Estimates for ideal, clean interfaces

Q: What does ML-estimated r²SCAN+rVV10 give for tetragonal Th$_{2}$N$_{2}$Te(102) covered by cubic SrHg(100) (remark: this method failed a lab check: work of separation)?
A: The work of separation is 0.89 J/m².

Task: estimate the ML-estimated r²SCAN+rVV10 result for fcc Pd(110) covered by cubic Ta$_{3}$Al$_{2}$C(110).
Answer: work of separation 5.34 J/m²